Surrogate-model predictions for real and hypothetical materials (not calculations):

When Ti16Zn8GaRh35 (P6_3/mmc, no. 194) is calculated with ML-DFT-r2SCAN, the predicted energy gap is 0.00 eV.
We ran ML-DFT-r2SCAN on ScMo2Al3 (Cmmm, no. 65) and found that its predicted energy gap is 0.00 eV.